# Neural-network predictions for known or invented materials (not simulated directly)

A pair of Al_Ga and Ga_Al antisite defects in ordered Ga₀.₈₇₅Al₀.₁₂₅As (F-43m, cubic) (charge: 0) was studied in ML-r²SCAN, where its energy required to interchange two atoms on nearby lattice sites equals -0.05 eV. amorphous S67Al33 oxynitride with 21% N was studied in ML-r2SCAN with HSE06's shift (remark: a learned potential made the glass; this method failed a lab check), where its predicted optical band gap Eg from the Tauc plot equals 5.29 eV. Within ML-r²SCAN, Y2Ga4Al3 (Cmce) is found to have a formation energy of -0.47 eV atom⁻¹. Ti on Zr's site in BaZrO3 (R-3c) was studied in ML-DD-RSH-CAM (remark: further charges may be stable), where its E(-1/0) - E_VBM equals 4.61 eV. Within ML-r2SCAN+rVV10, SnS monolayer supported on Pt₃Sn(111) is found to have an unrelaxed interfacial cleavage energy of 1.67 J/m2. Within ML-r2SCAN+rVV10, Y₄O₄NI (P-3m1, trigonal) is found to have a modulus of rigidity of 51 GPa. Within ML-HSE06, a missing Se atom (v(Se)) in ScAs₃Se₆ (P2₁, monoclinic) (remark: further charges may be stable) is found to have an E(0/+1) - E_VBM of 0.60 eV. An O atom occupying a F lattice site (O(F)) in Sr₃AlF₉ (Pnma, orthorhombic) was studied in ML-r2SCAN with HSE06 band edges (remark: further charges may be stable), where its E(0/+1) - E_VBM equals 1.48 eV. Interstitial As (Asᵢ) in YAsS₃ (Pnma, orthorhombic) (in the growth that favours it most) was studied in ML-r2SCAN+rVV10 with HSE06 band edges (remark: further charges may be stable), where its midgap formation energy equals 0.87 eV. crystalline Ti3Au on amorphous Al2O3 was studied in ML-r²SCAN (remark: a learned potential made the glass), where its work of separation with slabs frozen at the interface geometry equals 3.56 J/m2. Within ML-r²SCAN, BaCu9Si4As2Pd8 (I4/mcm) is found to have a free-carrier plasma frequency of 3.40 eV. Within ML-r²SCAN, amorphous SiO₂/HfO₂ with a mixed-oxide dipole layer (75% In, 25% Nd) (remark: a learned potential made the glass; this method failed a lab check; the HfO2 is largely crystalline) is found to have a ΔVT of -0.275 V. Li₂Bi₂Al₂Se₃Cl₈ (P-62c, hexagonal) was studied in ML-r2SCAN+rVV10, where its hole effective mass mh* equals 1.87 m_0. amorphous SiO2/HfO2 with an oxide layer of 75% Eu and 25% Dy was studied in ML-r²SCAN (remark: a learned potential made the glass; this method failed a lab check; the HfO2 is largely crystalline), where its ΔVT equals -0.407 V. Within an ML model of the study of a defect (r2SCAN, against HSE06's band edges, with one trapped carrier's self-interaction removed), Ti on Ta's site in InTaO4 (I41/amd) (remark: further charges may be stable) is found to have a defect formation energy at mid-gap under the most favorable growth conditions of 0.69 eV. Within ML-r2SCAN+rVV10, Si12H8CoBr4O2 (P21/c) is found to have a hole effective mass mh* of 2.34 m_0. Within ML-r²SCAN, ZnSi₃P₂ (I-4m2, tetragonal) is found to have a predicted energy band gap of 0.48 eV. A pair of Ag_Ga and Ga_Ag antisite defects in Ga₅Ag₂ (C2/m, monoclinic) (charge: 0) was studied in ML-r²SCAN, where its energy required to interchange two atoms on nearby lattice sites equals 0.00 eV. Na₂PdH₄ (I4/mmm, tetragonal) was studied in ML-r²SCAN (remark: without LO-TO splitting), where its highest Γ-point phonon frequency equals 1971 cm⁻¹. CoFeRh4S8 (F-43m) was studied in ML-r²SCAN, where its hole effective mass mh* equals 2.10 m_0. Dilute-limit Si incorporation in aluminum (P6₃/mmc, hexagonal) was studied in ML-r²SCAN, where its dissolution energy from the elemental solute equals 0.67 eV. Within ML-r2SCAN+rVV10, a-Si₀.₈₈Al₀.₀₆Sr₀.₀₆O₀.₅₉N₀.₈₈ (remark: a learned potential made the glass) is found to have a ΔEf of -1.78 eV atom⁻¹. bilayer Bi₂Te₂Se was studied in ML-r2SCAN+rVV10 (remark: this method failed a lab check), where its separation work equals 0.294 J/m2. Within ML-HSE06, potassium beryllium oxalate (Pnma, orthorhombic) is found to have a high-frequency relative permittivity of 2.20. cobalt hexafluorozirconate (R-3, rhombohedral) was studied in ML-r2SCAN+U (remark: without LO-TO splitting), where its highest Γ-point phonon frequency equals 636 cm⁻¹. Within ML-r²SCAN, Rb4Nb9O16 (Cm) is found to have a modulus of rigidity of 68 GPa. Within ML-r²SCAN, LiCaF₃ (Pm-3m, cubic) is found to have an electron effective mass of 0.65 m_0. the CuPd(110)/bismite-type Bi₂O₃(−101) interface was studied in ML-r2SCAN+rVV10 with HSE06 band edges, where its Schottky barrier to the conduction band equals 1.74 eV. Within ML-r²SCAN, CsTi₂AgF₆ (P2₁/c, monoclinic) is found to have a predicted energy band gap of 0.37 eV. Within ML-HSE06, Li₃Mg₃SeF₇ (P1, triclinic) is found to have a high-frequency relative permittivity of 2.44. the In₀.₅₆₂₅Ga₀.₄₃₇₅As₀.₃₁₂₅P₀.₆₈₇₅/AlAsP (P content 6.25%) heterojunction grown on Al₀.₂₅Ga₀.₇₅P(110) was studied in ML-HSE06+SOC (remark: this method failed a lab check), where its CBM of AlAs₀.₉₃₇₅P₀.₀₆₂₅ relative to In₀.₅₆₂₅Ga₀.₄₃₇₅As₀.₃₁₂₅P₀.₆₈₇₅ equals -0.10 eV. Au₃ZnMg₂ (P4/mmm, tetragonal) was studied in ML-r²SCAN, where its formation energy equals -0.49 eV atom⁻¹.